* Ca3Ga2N4 (C2/c): ML-r²SCAN first-moment Debye temperature 622 K
* ScAl(BO3)2 (R-3): ML-r²SCAN first-moment Debye temperature 1111 K
* Ge4Te5 (I4/m): ML-r2SCAN+rVV10 first-moment Debye temperature 186 K
* BaHgSe2 (Pca2_1): ML-r²SCAN first-moment Debye temperature 186 K
* Ni2MnAl (C2): ML-r²SCAN first-moment Debye temperature 431 K
* NaSr3NbO6 (R-3c): ML-r²SCAN first-moment Debye temperature 546 K
* MgGa3Ni3F23 (P21/c): ML-r²SCAN first-moment Debye temperature 634 K
* Sn4H4IN2NaO3 (C2/c): ML-r2SCAN+rVV10 first-moment Debye temperature 1224 K
* Sr2RuPtO6 (R-3): ML-r²SCAN first-moment Debye temperature 576 K
* CoAs2 (Pnnm): ML-r²SCAN first-moment Debye temperature 401 K
* paradamite (Zn2(AsO4)(OH)): ML-r²SCAN first-moment Debye temperature 1011 K
* Gd3PCl6 (P-1): ML-r²SCAN first-moment Debye temperature 294 K
* Co2MnSnSe4 (I-42m): ML-r²SCAN first-moment Debye temperature 277 K
* CsV4N7 (Pnma): ML-r²SCAN first-moment Debye temperature 806 K
* RbY3Ta3F19 (P-3m1): ML-r2SCAN+rVV10 first-moment Debye temperature 481 K
* LaRh2In (Pmma): ML-r²SCAN first-moment Debye temperature 218 K
* CsNdZnSe3 (Cmcm): ML-r2SCAN+rVV10 first-moment Debye temperature 224 K
* EuPd2Ca2 (I4/mmm): ML-r²SCAN first-moment Debye temperature 206 K
* MgHg2ZnSe4 (I-4): ML-r2SCAN+rVV10 first-moment Debye temperature 265 K
* AgMg2InSe4 (Cm): ML-r2SCAN+rVV10 first-moment Debye temperature 295 K
* EuZnGeF (P4/nmm): ML-r²SCAN first-moment Debye temperature 297 K
* Y2Cr2O7 (C2/m): ML-r²SCAN first-moment Debye temperature 702 K
* Pt2Ta3 (P-3m1): ML-r²SCAN first-moment Debye temperature 237 K
* Gd3Ga3Co2O12 (P2_12_12_1): ML-r2SCAN+U first-moment Debye temperature 706 K